Estimated by a model fitted to DFT

ML-r2SCAN+rVV10 gives a Pd(100)/SiTe2(0001) junction a work of separation of 2.35 J m⁻².
ML-r2SCAN+rVV10 gives an Ir(100)/Nb3Te(110) junction a work of separation of 6.18 J m⁻².
ML-r2SCAN+rVV10 predicts that an Y5Ge3(0001)/NiAl(111) junction has a work of separation of 3.11 J m⁻².
ML-r2SCAN+rVV10 predicts that a PbClF(001)/BaZrN2(001) junction has a work of separation of 0.58 J m⁻².
ML-r2SCAN+rVV10 predicts that a NiTe2(0001)/AlB2(0001) junction has a work of separation of 1.02 J m⁻².
ML-r2SCAN+rVV10 predicts that a NiGe(101)/YRh2(110) junction has a work of separation of 3.57 J m⁻².
ML-r2SCAN+rVV10 predicts that a MgAu(111)/Mo(100) junction has a work of separation of 3.04 J m⁻².
ML-r2SCAN+rVV10 gives a Ti2Se(010)/orthorhombic BiVO4(001) junction (remark: this method failed a lab check: work of separation) a work of separation of 2.53 J m⁻².
ML-r2SCAN+rVV10 gives a HgIn(11-20)/Ca2AsI(10-14) junction (remark: this method failed a lab check: work of separation) a work of separation of 0.72 J m⁻².
ML-r2SCAN+rVV10 gives R32 Ni3Se2(10-11) on Pm-3m HfRu(110) a work of separation of 2.61 J m⁻².
ML-r2SCAN+rVV10 predicts that Fd-3m PrPt2(110) on F-43m AlAs(110) (remark: this method failed a lab check: work of separation) has a work of separation of 1.95 J m⁻².
ML-r2SCAN+rVV10 predicts that Pm-3m HfRu(110) on I4/mcm CoSn2(110) has a work of separation of 2.94 J m⁻².